Estimated by a model fitted to DFT

Crystal & Method & Remark & Ideal work of separation [J/m²] \\
\hline
rock salt-type ZrN(110)/Pd(001) interface & estimated r2SCAN+rVV10 & this method has passed no lab check, and failed one on pairs that react & 4.17 \\
4H SiC(10-10) grown on ScAlN$_{2}$(100) [Pmc2$_{1}$] [wurtzite (11-20)] & estimated r2SCAN+rVV10 & - & 2.85 \\
CoSi$_{2}$(110) [Fm-3m] grown on Ti$_{5}$Si$_{3}$(10-10) [P6$_{3}$/mcm] & estimated r2SCAN+rVV10 & - & 4.45 \\
ZrW$_{2}$(100) [Fd-3m] grown on BaO$_{2}$(001) [I4/mmm] & estimated r2SCAN+rVV10 & this method failed a lab check: work of separation & 5.24 \\